The following values are all machine-learning estimates of the named functional's results, rather than calculations or measurements. Some random noise has been added.

Density functional theory with ML-estimated r²SCAN puts the interface segregation energy for tellurium substituting for Si at the interface of Si (111) with an overlayer of WC (remark: an idealized interface) at about -1.8 eV.
For reference, the ML-estimated HSE binding energy (positive if they attract) (between neutral defects) for the magnesium-copper pair (Mg_Sn–Cu_i) in α-SnO is 0.4 eV.
If you need the pairing energy for neutral pair from neutral constituents (positive means attraction) for a pair made of a Pd interstitial and a La dopant on a Ge site (Pd(i)–La(Ge)) in zinc-blende GeSi (ordered alloy), ML-estimated HSE gives about 2.85 eV.
For reference, the ML-estimated r²SCAN relaxed interfacial work of separation for Mg (0001) on ZrC (001) with 9.9 atoms/nm² of carbon trapped beneath the film (remark: not checked against measurements) is 1.6 J/m².
Entry for an extra aluminum atom between lattice sites where VIr₃ meets Si (111) (remark: an idealized interface): ML-estimated r²SCAN interfacial dopant segregation energy = -2.60 eV.
In ML-estimated r²SCAN, the dopant segregation energy (best interface site relative to the semiconductor interior, negative if the interface is preferred) associated with boron at a site normally held by Ge at the PrYO₃/Ge (001) interface (remark: an idealized interface; a learned potential made the glass) is -2.2 eV.
Our ML-estimated r2SCAN+rVV10 estimate of the work of separation for the Ir (111)-on-ZnO (10-10) interface carrying 8.0e14 atoms/cm² of nitrogen (remark: this method failed a lab check: a work of adhesion's change between two substrates) is 0.88 J/m².
Result for Li on Ge's site next to W on Si's site in zinc-blende SiGe (F-43m, an ordered alloy), ML-estimated HSE level, binding energy (positive if they attract) (between neutral defects): 2.6 eV.
